# Neural-network predictions for materials that may not exist

ML-r2SCAN+rVV10 run on glassy Al0.48B0.41Ti0.11O1.21N0.23 (remark: a learned potential made the glass) finished: formation energy E_f = -2.6 eV per atom